Learned estimates of DFT results for materials that may not exist (not calculations).

amorphous Fe64Ni18P11C7 was studied in ML-r2SCAN meta-GGA (remark: a learned potential made the glass; the modulus is about 15% above a fully relaxed glass's), where its Young's modulus (Y) equals 143 GPa. amorphous Si61Ni39 oxide was studied in ML-r²SCAN+rVV10 (remark: a learned potential made the glass), where its Young's modulus (Y) equals 69 GPa. Within ML-r²SCAN+rVV10, a-SiO2-Al2O3-ZrO2 (20.1 mol% ZrO2 and 11.7 mol% Al2O3, balance SiO2) (remark: a learned potential made the glass) is found to have a Young's modulus (Y) of 77 GPa. Within ML-r²SCAN+rVV10, a-Zr0.55Hf0.28Si0.17O2 (remark: a learned potential made the glass) is found to have a Young's modulus (Y) of 127 GPa. Within ML-r²SCAN+rVV10, a-Sc2O3-SnO2-Ta2O5-Lu2O3 (33.3 mol% SnO2, 14.2 mol% Ta2O5 and 13.3 mol% Lu2O3, balance Sc2O3) (remark: a learned potential made the glass) is found to have a Young's modulus (Y) of 126 GPa. Within ML-r2SCAN meta-GGA, amorphous Bi74Ni26 alloy (remark: a learned potential made the glass; the modulus is about 15% above a fully relaxed glass's) is found to have a Young's modulus (Y) of 33.7 GPa. Within ML-r²SCAN+rVV10, a-TiO2-Al2O3 (25.8 mol% Al2O3, balance TiO2) (remark: a learned potential made the glass) is found to have a Young's modulus (Y) of 140 GPa. a-In2O3-SiO2-ZnO (28.2 mol% In2O3 and 20.5 mol% ZnO, balance SiO2) was studied in ML-r²SCAN+rVV10 (remark: a learned potential made the glass), where its Young's modulus (Y) equals 88 GPa. Within ML-r²SCAN+rVV10, amorphous Ga60Fe33W7 oxide (remark: a learned potential made the glass) is found to have a Young's modulus (Y) of 92 GPa. Within ML-r2SCAN meta-GGA, amorphous Au10Cu71La19 alloy (remark: a learned potential made the glass; the modulus is about 15% above a fully relaxed glass's) is found to have a Young's modulus (Y) of 58 GPa. a-Ta2O5-La2O3-TiO2-WO3 (25.5 mol% Ta2O5, 20.4 mol% La2O3 and 14.6 mol% WO3, balance TiO2) was studied in ML-r²SCAN+rVV10 (remark: a learned potential made the glass), where its Young's modulus (Y) equals 85 GPa. amorphous Hf67Si33 oxide was studied in ML-r²SCAN+rVV10 (remark: a learned potential made the glass), where its Young's modulus (Y) equals 113 GPa.